Surrogate-model predictions

At the estimated HSE06 level, a Sc–Zn defect pair (Sc_Zn–Zn_i) in zinc oxide (remark: shallow levels aren't counted) shows a (+3/+1) thermodynamic transition level above the valence band edge of 2.2 eV. At the ML-HSE06 level, an Y–Cu defect pair (Y_Sn–Cu_i) in rutile tin dioxide (space group P4_2/mnm) shows a binding energy Eb for (Y_Sn-Cu_i)⁰ from Y_Sn⁻¹ + Cu_i⁺¹ (positive means attraction) of 0.83 eV. According to ML-HSE06, F on O's site next to interstitial Mn in InGaZnO4 (space group P2/m) (an ordered alloy) (remark: shallow levels aren't counted) has a (+4/+3) thermodynamic transition level above the valence band edge of 0.65 eV. At the ML-HSE06 level, a P–Zn defect pair (P_La–Zn_La) in rhombohedral perovskite lanthanum aluminate shows a binding energy Eb for EF at the VBM (positive means attraction) of 0.57 eV. According to ML-HSE06, an O–Cr defect pair (O_N–Cr_i) in aluminum nitride has a binding energy Eb for (O_N-Cr_i)⁺³ from O_N⁺¹ + Cr_i⁺² (positive means attraction) of -1.44 eV. At the estimated HSE06 level, N at a substitutional site next to a vanadium interstitial defect in silicon shows a binding energy Eb for EF at the VBM (positive means attraction) of 0.99 eV. According to estimated HSE06, a Na–Be defect pair (Na_Si–Be_i) in β-silicon nitride has a binding energy Eb for (Na_Si-Be_i)⁺¹ from Na_Si⁻¹ + Be_i⁺² (positive means attraction) of 2.83 eV. At the estimated HSE06 level, a P–O defect pair (P_O–O_i) in monoclinic hafnium oxide (space group P2_1/c) shows a binding energy Eb for neutral defects (positive means attraction) of 3.21 eV. According to ML-predicted r2SCAN, As migration by the interstitial mechanism in SiC (space group P63mc) (4H, charge +3) has a migration barrier of 2.47 eV. At the ML-HSE06 level, a Cu–H defect pair (Cu_i–H_i) in bixbyite indium oxide shows a binding energy Eb for EF at midgap (positive means attraction) of -0.29 eV. At the surrogate HSE06 level, a B–Sb defect pair (B_Ge–Sb_Ge) in germanium shows a binding energy Eb for EF at midgap (positive means attraction) of 0.34 eV. At the estimated HSE06 level, Be on Al's site next to Sn on Al's site in α-Al2O3 (space group R-3c) (remark: shallow levels aren't counted) shows a (+1/0) thermodynamic transition level above the valence band edge of 0.69 eV. At the ML-estimated HSE06 level, an In–vacancy defect pair (In_Si–v_Si) in zinc-blende SiGe (ordered arrangement of the alloy atoms) shows a binding energy Eb for (In_Si-v_Si)⁻³ from In_Si⁻¹ + v_Si⁻² (positive means attraction) of -0.15 eV. According to ML-estimated HSE06, a C–Hf defect pair (C_N–Hf_Ga) in gallium nitride (remark: shallow levels aren't counted) has a (+1/0) thermodynamic transition level above the valence band edge of 0.32 eV. At the ML-r2SCAN level, Pt_i migration in anatase titanium dioxide (space group I4_1/amd) (charge state 0) shows a migration barrier of 1.28 eV. At the surrogate HSE06 level, a Na–Ni defect pair (Na_Ga–Ni_In) in CuAu-I ordered InGaAs2 (ordered arrangement of the alloy atoms) (remark: shallow levels aren't counted) shows a (-1/-2) thermodynamic transition level above the valence band edge of 0.37 eV.